Crystal & Symmetry & Theory & Birefringence at long wavelengths \\
\hline
SrAgTe2O8 & P-1, #2 & ML-r2SCAN shifted to the HSE06 gap & 0.34 \\
MoKSbO5 & P21/c, #14 & ML-r2SCAN shifted to the HSE06 gap & 0.043 \\
Sn2CaLi4BaO8 & P-1, #2 & ML-r2SCAN shifted to the HSE06 gap & 0.0253 \\
MoBa2F8 & C2/m, #12 & ML-r2SCAN shifted to the HSE06 gap & 0.056 \\
Sb2CeLaO6 & C2/m & ML-r2SCAN+U shifted to the HSE06 gap & 0.088 \\
CdCu2GeO2S2 & C2, #5 & ML-r2SCAN shifted to the HSE06 gap & 0.139 \\
CoTl2GeO6 & C2/m, #12 & ML-r2SCAN shifted to the HSE06 gap & 0.128 \\
potassium ditellurite (K2Te2O5) & P21/c, #14 & ML-r2SCAN+rVV10 shifted to the HSE06 gap & 0.140 \\
K2GeN2 & Ibam, #72 & ML-r2SCAN shifted to the HSE06 gap & 0.174 \\
ytterbium orthoaluminate (YbAlO3) & R-3m, #166 & ML-r2SCAN shifted to the HSE06 gap & 0.029 \\
Ag3Li4Na2P3S12 & P-1, #2 & ML-r2SCAN shifted to the HSE06 gap & 0.068 \\
rubidium hydrosulfide (RbSH) & I4/m, #87 & ML-r2SCAN shifted to the HSE06 gap & 0.0170 \\
K2SiN2 & Ibam & ML-r2SCAN shifted to the HSE06 gap & 0.120 \\
ZnErCsTe3 & Cmcm, #63 & ML-r2SCAN+rVV10 shifted to the HSE06 gap & 0.174 \\
FeSeF7 & Pnna, #52 & ML-r2SCAN+U shifted to the HSE06 gap & 0.047 \\
C23H22O5 & P1, #1 & ML-r2SCAN+rVV10 shifted to the HSE06 gap & 0.243 \\
potassium hexafluoroiodate (KIF6) & R-3, #148 & ML-r2SCAN shifted to the HSE06 gap with spin–orbit coupling & 0.0124 \\
Os2NaCsAs8 & P-3m1, #164 & ML-r2SCAN shifted to the HSE06 gap & 0.225 \\
SrHgS2 & P3m1 & ML-r2SCAN shifted to the HSE06 gap & 0.076 \\
SrGe7P10 & P1 & ML-r2SCAN shifted to the HSE06 gap & 0.108 \\
NaLi5MgTe4 & Pmmn & ML-r2SCAN shifted to the HSE06 gap & 0.0169 \\
Ni2O5Se & C2/c, #15 & ML-r2SCAN shifted to the HSE06 gap & 0.057 \\
InTlO3 & R3m, #160 & ML-r2SCAN shifted to the HSE06 gap with spin–orbit coupling & 0.062 \\
C17H17N3Zn & C2/c, #15 & ML-r2SCAN+rVV10 shifted to the HSE06 gap & 0.34 \\
Mo2NiK2O8 & Cmce, #64 & ML-r2SCAN+U shifted to the HSE06 gap & 0.0184 \\
BiSrO2I & Cmcm, #63 & ML-r2SCAN shifted to the HSE06 gap with spin–orbit coupling & 0.109 \\
Tl2RbGe2Cl7 & C2/m & ML-r2SCAN+rVV10 shifted to the HSE06 gap & 0.115 \\
SnSrAg2F8 & P2/m, #10 & ML-r2SCAN+U shifted to the HSE06 gap & 0.029 \\
Li3MgF6 & P21/c & ML-r2SCAN shifted to the HSE06 gap & 0.262 \\
Ga6CuSb7Te8Br24 & P-1, #2 & ML-r2SCAN+rVV10 shifted to the HSE06 gap & 0.241 \\
TcK2I2Cl4 & C2/m, #12 & ML-r2SCAN+rVV10 shifted to the HSE06 gap & 0.208 \\
PbGd2BaO5 & P4/mbm, #127 & ML-r2SCAN shifted to the HSE06 gap & 0.0235 \\